# ML estimates for real and hypothetical materials (not simulated directly)

- Ca7In3Ga3Ag12Au in Fdd2: ML-DFT-r2SCAN interband part of Im ε(ω) at a photon energy of 0.75 eV 64
- La3Mg4In4 in Immm: ML-DFT-r2SCAN interband part of Im ε(ω) at a photon energy of 0.75 eV 30.2
- TbBeGe in P63/mmc: ML-DFT-r2SCAN interband part of Im ε(ω) at a photon energy of 0.75 eV 7.2
- Pt6 Rh1 Ta2 in C2/m: ML-DFT-r2SCAN interband part of Im ε(ω) at a photon energy of 0.75 eV 59
- Ba3 Ga2 O4 in C2/m: ML-DFT-r2SCAN interband part of Im ε(ω) at a photon energy of 0.75 eV 6.7
- Co1 Mn3 V4 in Pmmm: ML-DFT-r2SCAN interband part of Im ε(ω) at a photon energy of 0.75 eV 36.8
- Al5 Au3 La2 in Ibam: ML-DFT-r2SCAN interband part of Im ε(ω) at a photon energy of 0.75 eV 40.1
- Ni2Au5Zn in I4/mmm: ML-DFT-r2SCAN interband part of Im ε(ω) at a photon energy of 0.75 eV 44.6
- Hf2 S1 W1 in P4/mmm: ML-DFT-r2SCAN interband part of Im ε(ω) at a photon energy of 0.75 eV 30.8
- Ga11 In18 Ir4 Mn6 in P4/mmm: ML-DFT-r2SCAN interband part of Im ε(ω) at a photon energy of 0.75 eV 57
- yttrium dialuminide in Cmmm: ML-DFT-r2SCAN interband part of Im ε(ω) at a photon energy of 0.75 eV 35.7
- Ba2 Mg1 Ni4 Sn3 in P-4m2: ML-DFT-r2SCAN interband part of Im ε(ω) at a photon energy of 0.75 eV 37.4
- HfMg2Bi3 in Pmc21: ML-r2SCAN+rVV10 interband part of Im ε(ω) at a photon energy of 0.75 eV 21.9
- Ba3Sr9Be4NbMo in P1: ML-DFT-r2SCAN interband part of Im ε(ω) at a photon energy of 0.75 eV 38.0
- SrGe3 in I4/mmm: ML-DFT-r2SCAN interband part of Im ε(ω) at a photon energy of 0.75 eV 55
- Ir1 Mn1 Si2 Sr1 in P4mm: ML-DFT-r2SCAN interband part of Im ε(ω) at a photon energy of 0.75 eV 26.3